Machine-learning estimates, not calculations

An interstitial Na atom adjacent to Se on the O sublattice in HfO2 [Pca21] was studied in ML-HSE06 (remark: shallow levels aren't counted), where its transition level above valence band (+7/+5) equals 0.4 eV.